Calculated results with some random noise added

approximate HSE gives a lithium substitutional on zinc paired with a tungsten substitutional on indium in ZnGaInO4 (space group P2/m, #10) (an ordered alloy) a (+1/0) charge transition level above the VBM of 2.81 eV.
approximate HSE predicts that interstitial germanium (Ge_i) diffusion in β-Ga2O3 (space group C2/m, #12) (charge state +4) (remark: In r2SCAN a form with the displaced host atom further from the guest, or the host further rearranged, lies up to 0.1 eV below the lowest compact form) has a migration energy along [0 0 1] of 1.46 eV.
approximate HSE predicts that a carbon substitutional on silicon paired with an oxygen substitutional on nitrogen in β-Si3N4 (space group P63/m, #176) has a (-1/-2) charge transition level below the CBM of 1.15 eV.
approximate HSE gives a silicon substitutional on antimony paired with a hydrogen interstitial in zinc-blende GaSb an association energy (positive means attraction) for p-type limit, E_F = E_v of 0.83 eV.
approximate HSE predicts that the phosphorus–vacancy pair (E center) in diamond cubic Si (space group Fd-3m, #227) has a (+1/0) charge transition level below the CBM of 0.88 eV.
approximate HSE predicts that a nitrogen substitutional on oxygen paired with a tin substitutional on hafnium in monoclinic HfO2 (remark: the host may rearrange around N_O–Sn_Hf(+5); N_O(+5) may not be converged) has an association energy (positive means attraction) for N_O^••••• + Sn_Hf^× -> (N_O–Sn_Hf)^••••• of 0.08 eV.
approximate HSE predicts that Al on Hf's site next to Ta on Hf's site in HfZrO4 (space group Pc) (an ordered alloy) (remark: the host may rearrange around Al_Hf–Ta_Hf(+2); the host may rearrange around Al_Hf(+1)) has an association energy (positive means attraction) for Al_Hf^• + Ta_Hf^• -> (Al_Hf–Ta_Hf)^•• of -0.18 eV.
approximate HSE gives vacancy-mediated boron diffusion on the germanium sublattice in diamond-cubic Ge (space group Fd-3m, #227) (charge state -1) (remark: At the lowest form or the saddle a carrier is only weakly bound, and spreads over much of the supercell) a ΔE_m for 3D migration of 1.91 eV.
approximate HSE predicts that an aluminum substitutional on germanium paired with a silicon substitutional on germanium in rutile GeO2 (space group P42/mnm, #136) has an association energy (positive means attraction) for neutral pair from neutral constituents of 0.16 eV.
approximate HSE gives Zr on Si's site next to a vacancy of Si in α-quartz SiO2 (space group P3221) (remark: Zr_Si–v_Si can rearrange into a lower defect) an association energy (positive means attraction) for Zr_Si^× + V_Si^× -> (Zr_Si–V_Si)^× of 2.27 eV.
approximate HSE gives Ge on La's site next to a vacancy of O in hexagonal La2O3 (space group P-3m1) an association energy (positive means attraction) for Ge_La^• + V_O^•• -> (Ge_La–V_O)^••• of 0.75 eV.
approximate HSE predicts that a carbon substitutional on oxygen paired with a silicon substitutional on zirconium in monoclinic ZrO2 (space group P21/c, #14) has an association energy (positive means attraction) for neutral pair from neutral constituents of 2.32 eV.
approximate HSE predicts that Mg on Al's site next to a vacancy of O in α-Al2O3 (space group R-3c) has a (0/-1) charge transition level above the VBM of 4.44 eV.
approximate HSE gives aluminum at a substitutional site paired with oxygen at a substitutional site in C (space group Fd-3m, #227) an association energy (positive means attraction) for Al_C′ + O_C^× -> (Al_C–O_C)′ of 3.78 eV.
approximate HSE gives a fluorine substitutional on oxygen paired with a magnesium vacancy in MgO (space group Fm-3m, #225) an association energy (positive means attraction) for F_O^• + V_Mg^• -> (F_O–V_Mg)^•• of 0.59 eV.
approximate HSE gives antisite oxygen on the nitrogen sublattice paired with a silicon vacancy in sinoite (Si2N2O) (remark: O_N–v_Si can rearrange into a lower defect; v_Si(-3) may not be converged; v_Si can rearrange into a lower defect) an association energy (positive means attraction) for O_N^• + V_Si′′′ -> (O_N–V_Si)′′ of 4.85 eV.
approximate HSE gives a phosphorus substitutional on silicon paired with an oxygen vacancy in zircon (ZrSiO4) an association energy (positive means attraction) for P_Si′ + V_O′′ -> (P_Si–V_O)′′′ of 2.11 eV.
approximate HSE gives an aluminum substitutional on yttrium paired with an aluminum substitutional on yttrium in C-type Y2O3 an association energy (positive means attraction) for E_F = E_v + E_g/2 of 0.48 eV.
approximate HSE gives a nitrogen substitutional on oxygen paired with a lithium interstitial in B4 ZnO an association energy (positive means attraction) for N_O′ + Li_i^• -> (N_O–Li_i)^× of 0.68 eV.
approximate HSE predicts that an oxygen substitutional on carbon paired with a silicon vacancy in 4H-SiC has a (-1/-2) charge transition level above the VBM of 2.88 eV.
approximate HSE gives a rhenium substitutional on tungsten paired with a hydrogen interstitial in 2H-WSe2 (remark: the donor level of Re_W is probably too deep) an association energy (positive means attraction) for Re_W^× + H_i^× -> (Re_W–H_i)^× of 0.89 eV.
approximate HSE gives a calcium substitutional on gallium paired with a silicon substitutional on gallium in wurtzite GaN (space group P63mc, #186) an association energy (positive means attraction) for neutral pair from neutral constituents of 3.38 eV.
approximate HSE predicts that a titanium substitutional on indium paired with an indium vacancy in c-In2O3 has an association energy (positive means attraction) for neutral pair from neutral constituents of 1.3 eV.
approximate HSE gives a germanium substitutional on aluminum paired with a hafnium substitutional on aluminum in w-AlN an association energy (positive means attraction) for Ge_Al′ + Hf_Al^× -> (Ge_Al–Hf_Al)′ of 1.24 eV.